| crystal | symmetry | functional | remark | result |
|---|---|---|---|---|
| CdIn(BO3)F2 | P63/m | ML-r²SCAN | without LO-TO splitting | highest optical phonon frequency at Γ 1296 cm^-1 |
| YZr3Be2PO12 | P-62m | ML-r2SCANh | - | ε_inf 4.0 |
| MgBaGeO4 | P6_3, #173 | ML-HSE06, on the structure from r2SCAN | - | electronic contribution to the relative permittivity at the HSE06 level 2.8 |
| bilayer Cu2Se | - | ML-r2SCAN+rVV10 | this method failed a lab check | energy per unit area required to separate the layers 0.39 J/m^2 |